# Surrogate-model predictions for possibly hypothetical materials (not first-principles results)

Within ML-HSE06 on a learned potential's paths, manganese vacancy migration in Mn4Te3Se [P-43m] (ion charge: 2, path: the easiest) is found to have a migration barrier Em of 0.72 eV.
O migration by the vacancy mechanism in BaRuO3 [Pnma] (path: the easiest) was studied in ML-r²SCAN on a learned potential's paths, where its migration barrier Em equals 1.66 eV.